Estimated by a model fitted to DFT

estimated DFT-HSE06 run on HfO2 [Pca21], Ca on Hf's site next to F on O's site (remark: shallow levels aren't counted) finished: (-/3-) charge transition level above the VBM = 5.78 eV